Estimated by a model fitted to DFT

1. β-silicon carbide, boron-for-silicon substitution adjacent to an interstitial vanadium atom: ML-predicted HSE06 (remark: shallow levels aren't counted) (+/0) CTL above the VBM 1.85 eV